Surrogate-model predictions

Interstitial carbon complexed with interstitial vanadium in diamond-cubic germanium was studied in estimated HSE, where its binding energy (positive if they attract) (between neutral defects) equals 1.84 eV.
Co at an interstitial site adjacent to C occupying one Si site in 4H-SiC was studied in estimated HSE06, where its defect-pair binding energy for C_Si(0) + Co_i(-1) → C_Si–Co_i(-1) equals 1.44 eV.
Y occupying one Si site and interstitial Li on neighbouring sites in β-Si3N4 was studied in ML-HSE06, where its complex binding energy with E_F at the valence band's top equals 0.39 eV.
Within ML-predicted HSE06, Ga on the Al site next to substitutional Mn on the Al sublattice in wurtzite AlN (P63mc) is found to have a charge-conserving binding energy for Ga_Al(0) + Mn_Al(+1) → Ga_Al–Mn_Al(+1) of 0.02 eV.
Pd on Si's site next to interstitial Mn in silicon was studied in ML-HSE06, where its energy lowering upon pairing, Pd_Si(-1) + Mn_i(+1) → Pd_Si–Mn_i(0) equals 1.46 eV.
The nearest-neighbour pair of one C atom in an interstitial position and Sb on the Ga sublattice in beta-Ga2O3 (C2/m) was studied in estimated HSE06, where its binding energy (positive if they attract) (Sb_Ga(+2) + C_i(+2) → Sb_Ga–C_i(+4)) equals -1.4 eV.
A Li interstitial paired with a N interstitial in wurtzite GaN was studied in ML-estimated HSE06, where its binding energy (positive if they attract) (Li_i(+1) + N_i(-1) → Li_i–N_i(0)) equals 1.4 eV.
A V_Si vacancy next to a Cu interstitial in α-quartz SiO2 was studied in estimated HSE06, where its charge-conserving binding energy for v_Si(-3) + Cu_i(+1) → v_Si–Cu_i(-2) equals 5.61 eV.
Within ML-predicted HSE06, the Cd_Ga-Ti_Ga complex in zinc-blende GaP (F-43m) is found to have a complex binding energy for total charge 0 of 0.47 eV.
Within surrogate HSE06, Ag occupying one Hf site immediately neighbouring the Sr-on-Hf substitution in monoclinic HfO2 (P21/c) is found to have a fixed-charge binding energy (q = -2) of 1.1 eV.
Within surrogate HSE06, the As_O-In_Zn complex in zincite (ZnO) is found to have a binding energy at E_F = the conduction band's bottom of 0.76 eV.
Within estimated HSE06, Na on W's site next to a vacancy of Se in 2H-WSe2 is found to have an association energy for Na_W(+1) + v_Se(0) → Na_W–v_Se(+1) of 1.63 eV.
Within ML-predicted HSE06, the nearest-neighbour configuration of the Fe_i defect and one Mn atom in an interstitial position in bulk 2H-WS2 is found to have a neutral binding energy of 0.43 eV.
One H atom in an interstitial position and the I_F substitutional defect side by side in fluorite CaF2 was studied in ML-estimated HSE06, where its binding energy at E_F = mid-gap equals 1.05 eV.
The Mg_Cd-Ti_Cd complex in zinc-blende CdTe was studied in surrogate HSE06, where its binding energy for E_F pinned at the valence band's top equals 0.03 eV.
Within surrogate HSE06, the Li_i defect as a nearest neighbour of La occupying one Hf site in HfZrO4 (Pc) (an ordered alloy) is found to have a binding energy (positive if they attract) (Fermi level at mid-gap) of 0.24 eV.
Within ML-predicted HSE06, a nearest-neighbor pair of a Sn_Sc substitution and S replacing an O atom in bixbyite Sc2O3 is found to have a complex binding energy for total charge +1 of 0.49 eV.
C at a site normally held by Sn and C occupying one Sn site side by side in litharge-type SnO was studied in ML-HSE06, where its binding energy of the +2 complex equals 1.24 eV.
Mo substituting for B next to Cl at a site normally held by N in cubic BN was studied in ML-HSE06, where its complex binding energy, Cl_N(+2) + Mo_B(+3) → Cl_N–Mo_B(+5) equals -3.15 eV.
Within surrogate HSE06, Ta at a site normally held by Zn in the first coordination shell of an empty S lattice site in zinc-blende ZnS is found to have a pair binding energy for a Fermi level at the valence band's top of -0.91 eV.
Within ML-estimated HSE06, P on Si's site next to Zn on Si's site in zinc-blende SiGe (an ordered alloy) is found to have a complex binding energy for total charge -1 of 0.64 eV.
The S_O substitutional defect directly beside Y at a site normally held by Al in corundum (Al2O3) was studied in surrogate HSE06, where its complex binding energy with E_F at the valence band's top equals 0.82 eV.